Estimates only: a machine-learned model predicted what each named method would give, and no value below is a calculation or measurement. Some random noise has been added.

Turning to Ni(001)/HfO2(001) (baddeleyite structure) with O at 9.5 atoms per nm² between film and substrate (remark: this method failed a lab check: a work of adhesion's change between two substrates), the ML-predicted r2SCAN+rVV10 separation energy per unit area (after relaxation, impurity kept on the side that minimizes the energy) amounts to 1.48 J/m2.
Within the ML-predicted r2SCAN+rVV10 approximation, the relaxed separation energy per unit area for the Nb(110)/Ti-ended Ti5Si3(0001) (Mn5Si3 structure) interface with S at an areal density of 13.9 nm^-2 (remark: this method has passed no lab check, and failed one on pairs that react) takes the value 3.4 J/m2.
At the ML-predicted r2SCAN level, the relaxed work of separation (cost per unit area of detaching the film, with the impurity on the more favourable face) for the Ag(001)-on-scheelite-type HfGeO4(001) interface carrying F at 9.4 atoms per nm² (remark: not checked against measurements) is about 0.74 J/m2.
At the ML-predicted r2SCAN+rVV10 level, the relaxed adhesion energy (work per area to split the interface, minimized over which surface keeps the impurity) for Ir(111) in contact with rock salt-type VN(001) across an interface containing O impurities at 7.6e14 cm⁻² (remark: this method has passed no lab check, and failed one on pairs that react) is 0.9 J/m².
Q: What is the ML-predicted r2SCAN separation energy per unit area (after relaxation, impurity kept on the side that minimizes the energy) for Al(111) on calcium hexaboride-type LaB6(111) with S impurities at 1.2e15 cm⁻² trapped beneath the film (remark: not checked against measurements)? A: about 0.8 J/m².
According to ML-predicted r2SCAN+rVV10, the relaxed separation work for V-ended A15-type V3Si(001) covered first with Cl impurities at 8.3e14 cm⁻² and then with Mg(0001) (remark: this method has passed no lab check, and failed one on pairs that react) equals about 0.9 J/m2.
For W(110) on baddeleyite-type HfO2(001) with 0.45 ML of Al trapped beneath the film (remark: not checked against measurements), the ML-predicted r2SCAN relaxed separation work is 1.3 J/m².
The ML-predicted r2SCAN+rVV10 functional places the impurity-modified work of separation for the Au(111)/TaSi2(11-21) (C40 structure) boundary decorated with an amount of F equivalent to 1.00 ML (remark: this method has passed no lab check, and failed one on pairs that react) at about 0.4 J/m².
When Au(001)/ζ-Fe2N-type W2C(101) with 4.7 atoms of B per square nanometre between film and substrate (remark: this method has passed no lab check, and failed one on pairs that react) is treated with ML-predicted r2SCAN+rVV10, the interfacial work of separation (both surfaces relaxed, impurity retained by the one that binds it more strongly) is 2.13 J/m².
Within ML-predicted r2SCAN, the film-substrate work of separation (including relaxation, with the impurity remaining on the surface where it is more stable) for the Nb(110)/HfO2(210) (polar orthorhombic hafnia structure) interface after the addition of 0.60 ML of C (remark: not checked against measurements) comes to 1.09 J/m².
Going by ML-predicted r2SCAN+rVV10, the relaxed adhesion energy (work per area to split the interface, minimized over which surface keeps the impurity) for Ni(001) on N-ended ε-TaN-type TaN(11-21) with 1.2e15 Cl atoms per square centimetre where the two meet (remark: this method has passed no lab check, and failed one on pairs that react) should be 2.3 J/m2.
The short answer is that the ML-predicted r2SCAN+rVV10 work of separation (relaxed separated slabs minus the joined interface, per unit area, with the impurity on its preferred side) for a layer of Fe(110) on a substrate of MgSiN2(100) (β-NaFeO2 structure) with N at a dose of 3.1e14 cm^-2 sandwiched between them (remark: this method failed its lab check) is about 2.5 J/m2.
System: the Au(111)/pseudobrookite-type Ta3N5(011) interface after the addition of 8.0e14 H atoms per square centimetre (remark: not checked against measurements); functional: ML-predicted r2SCAN; relaxed work of separation (impurity left on the energetically preferred surface): 0.01 J/m2.
In the case of Ir(111) bonded to ZnGa2O4(001) (spinel structure) with 2.9 atoms of Cl per square nanometre in between (remark: not checked against measurements), the separation energy per unit area (after relaxation, impurity kept on the side that minimizes the energy) from ML-predicted r2SCAN is 0.07 J/m².
Evaluating the work of separation (relaxed separated slabs minus the joined interface, per unit area, with the impurity on its preferred side) for the interface between Al(111) and B-ended ZrB2(0001) (aluminium diboride structure) containing Al at a dose of 6.6e14 cm^-2 (remark: this method has passed no lab check, and failed one on pairs that react) with ML-predicted r2SCAN+rVV10 gives about 2.5 J/m².
If ML-predicted r2SCAN is used for Os(0001) on Pt-ended delafossite-type PtCoO2(0001) with H at a dose of 4.2e14 cm^-2 where the two meet (remark: not checked against measurements), the resulting relaxed separation work (lower of the values for leaving the impurity on the film or on the substrate) is about 4.0 J/m2.
The ML-predicted r2SCAN data give the relaxed interfacial work of separation for W-ended tungsten carbide-type WC(0001) coated with Mg(0001), with 4.6 atoms/nm² of S at the boundary (remark: not checked against measurements) as 1.2 J/m2.
